These calculated values have been blurred a little, so none is exact.

The approximate r2SCAN+rVV10 with HSE06 band edges data give the VBO (bottom layer relative to the top layer) for a vertical MoTe2/ZrSe3 heterostructure of monolayers (remark: this method failed a lab check: barrier for holes) as -0.89 eV.
The approximate r2SCAN (VASP, relaxed) number for the bulk-to-site segregation energy of P for Si in plane 1 (site 2, with 2 Ti, 2 Ge and 1 Si as neighbours) at a contact of amorphous Ti0.50(Si,Ge)0.50 on Si0.5Ge0.5, sample 16 is about -1.06 eV.
Approximate DFT-r2SCAN monovacancy formation energy for diffusion of the Zn_Ti-V_Ti complex in hcp Ti (P6_3/mmc): 1.9 eV.
The approximate r2SCAN+rVV10 prediction for the work of separation (WoS) of Ru(0001)/zircon-type YVO4(100) (remark: this method failed a lab check: a work of adhesion's change between two substrates) is 1.0 J/m².
Estimated complex binding energy for (H_i–O_i) (q = 0) from H_i (q = +1) + O_i (q = -1) (positive if bound) for the H_i–O_i center in alpha-quartz SiO2 (approximate PBE0): about 2.32 eV.
Within approximate DFT-HSE06, the complex binding energy for neutral defects (positive if bound) for the Ga_Hf–Ga_Hf center in ordered Hf0.5Zr0.5O2 (Pc, atomically ordered alloy) (remark: the host may rearrange around Ga_Hf–Ga_Hf(0)) comes to 1.42 eV.
The approximate DFT-HSE06 number for the migration energy (Em) for three-dimensional transport of chlorine diffusing interstitially in bixbyite In2O3 (Ia-3, q=+1) is about 1.52 eV.
Entry for the Si/Si0.75Ge0.25(001) heterostructure with S replacing an interfacial Ge or Si atom (1.66 × 10¹⁴ atoms per square centimeter) (remark: the alloy is an ordered stand-in): approximate DFT-HSE06 partitioning energy (bulk Si minus bulk Si0.75Ge0.25) = 0.2 eV.
Modelling monolayer phosphorene supported on Cr(110) (remark: the sheet didn't stay whole) with approximate r2SCAN+rVV10, one finds that the unrelaxed work of separation W_sep is about 5.94 J/m².
Density functional theory with approximate DFT-HSE06 puts the band offset shift (In0.25Ga0.75N − GaN) for P_N at the In0.25Ga0.75N/GaN(0001) interface (2.85 × 10¹⁴ atoms per square centimeter) at -0.14 eV.
For I4/mcm Co2B(110) deposited on P2_1/c ZrO2(11-1) (remark: this method failed a lab check: work of separation), approximate r2SCAN+rVV10 gives the work of interfacial separation as 1.9 J/m².
The value we adopt for the approximate DFT-HSE06 complex binding energy for (Al_Ga–Al_Ga) (q = 0) from Al_Ga (q = 0) + Al_Ga (q = 0) (positive if bound) of the Al_Ga–Al_Ga center in hexagonal GaN is about -0.10 eV.
Q: What is the approximate DFT-HSE06 complex binding energy for (C_O–La_Zr) (q = -1) from C_O (q = 0) + La_Zr (q = -1) (positive if bound) for the C_O–La_Zr center in ordered Hf0.5Zr0.5O2 (Pc, atomically ordered alloy)? A: 0.54 eV.
Result for the P-31m Ta2N(0001)/P4/nmm CaHCl(001) interface (remark: this method failed a lab check: a barrier's change between two metals on one substrate), approximate r2SCAN+rVV10 with HSE06 band edges level, barrier height ΦBn: about 1.5 eV.
With the approximate DFT-HSE06 functional, the site-energy difference ΔE (In0.25Ga0.75As interior − GaAs interior) for the copper interstitial at the interface between In0.25Ga0.75As and the GaAs(001) substrate (1.56 × 10¹⁴ atoms per square centimeter) works out to -0.1 eV.
